These notes report only estimates from a machine-learned model of what the named methods would give, not calculations or measurements. Some random noise has been added.

Modelling SiGe containing an interstitial Li atom and interstitial Ni as nearest neighbours with surrogate HSE06, one finds that the neutral binding energy (referenced to the two isolated neutral defects, positive if pairing is favoured) is 1.3 eV.
Here the total complex binding energy (summed formation energies of the neutral constituents minus that of the neutral cluster) for the vacancy-centred TeSe3V cluster in Si (Fd-3m) is given by surrogate HSE06 as 10.9 eV.
Within surrogate HSE06, the binding energy (energy released when two neutral defects form a neutral pair) for a defect pair in germanium with a single Sr atom replacing Ge next to one Zr atom in an interstitial position comes to 2.4 eV.
The table lists the surrogate HSE06 overall cluster binding energy (all species neutral, positive when more stable than the fully separated parts) for the BeSn2V complex in silicon as 3.17 eV.
The surrogate HSE06 functional places the binding energy for the 1NN complex of La on the Si sublattice with a vacant Si site in silicon (remark: all defects neutral) at 3.94 eV.
Surrogate HSE06 predicts the interstitial binding energy (relative to the existing neutral cluster and a distant neutral interstitial, positive if bound) for germanium containing the Cr interstitial attached to a vacancy decorated with one N on adjacent substitutional sites to be 4.51 eV.
The surrogate HSE06 data give the pair dissociation energy (energy needed to split the neutral pair into isolated neutral defects) for Zr at an interstitial site as a nearest neighbour of a single Sr atom replacing Si in SiGe, ordered as zinc blende (the real alloy is random) as about 2.65 eV.
The surrogate HSE06 result for the full dissociation energy (cost of separating the cluster into a vacancy and individual dopants, all neutral) of a vacancy decorated with one S and two B on adjacent substitutional sites in Si (Fd-3m) is 4.50 eV.
Here the incremental binding energy (separate cluster and interstitial minus the combined complex, all neutral) for the complex formed when interstitial Mo joins a single P3V defect in germanium is given by surrogate HSE06 as 3.4 eV.
[surrogate HSE06] The cluster binding energy (isolated neutral vacancy and dopants minus the neutral cluster) for the SeC3V cluster in germanium is 3.2 eV.
Estimated pair binding energy (energy of the isolated neutral defects minus that of the neutral pair) for an interstitial O atom and interstitial Al in adjacent positions in the SiGe, ordered as zinc blende (the real alloy is random) lattice (surrogate HSE06): 1.3 eV.
Checked the surrogate HSE06 complex binding energy (sum of the two neutral formation energies minus that of the neutral pair) for a pair of adjacent defects in germanium comprising interstitial Nb and B occupying one Ge site and got 1.42 eV.
Surrogate HSE06 predicts the sequential binding energy (energy with which the preformed neutral cluster holds one further neutral interstitial) for the complex formed when the Ni interstitial joins a single In2V defect in germanium to be 1.87 eV.
With the surrogate HSE06 functional, the pair dissociation energy (energy needed to split the neutral pair into isolated neutral defects) for one S atom in place of a host Ge atom next to one Ni atom in place of a host Si atom in SiGe (F-43m) works out to 2.2 eV.
Evaluating the sequential binding energy (energy with which the preformed neutral cluster holds one further neutral interstitial) for Ge (Fd-3m) containing a single Li interstitial attached to the dopant-decorated vacancy N3V with surrogate HSE06 gives 2.5 eV.
The surrogate HSE06 functional places the total neutral-cluster binding energy for a single AsSn3V defect in Ge (Fd-3m) at 3.25 eV.
The surrogate HSE06 data give the defect-pair binding energy for the Na_Ge substitutional defect adjacent to a single Ca atom replacing Ge in SiGe (remark: all defects neutral) as 2.9 eV.
